{"compound": "Ca₂RhF₄Ge₃", "space_group": "No. 115", "method": "ML-r2SCAN meta-GGA", "reflectance (650 nm) [%]": 45.5}
{"compound": "La₈Ag₃Pt₁₂Au", "space_group": "No. 12", "method": "ML-r2SCAN meta-GGA", "reflectance (650 nm) [%]": 50.0}
{"compound": "Sc₂Pt₉Pd", "space_group": "No. 123", "method": "ML-r2SCAN meta-GGA", "reflectance (650 nm) [%]": 58.6}
{"compound": "Co4NiGe2I", "space_group": "Fm-3m", "method": "ML-r2SCAN meta-GGA", "reflectance (650 nm) [%]": 52.7}
{"compound": "Sc6S5", "space_group": "C2/m", "method": "ML-r2SCAN meta-GGA", "reflectance (650 nm) [%]": 70.2}
{"compound": "Pd6SiAs2", "space_group": "P-62m", "method": "ML-r2SCAN meta-GGA", "reflectance (650 nm) [%]": 57.1}
{"compound": "Ru4Cu3Al2", "space_group": "P-3m1", "method": "ML-r2SCAN meta-GGA", "reflectance (650 nm) [%]": 64.0}
{"compound": "ordered Nb₀.₅Ta₀.₅N", "space_group": "No. 57", "method": "ML-r2SCAN meta-GGA", "reflectance (650 nm) [%]": 46.5}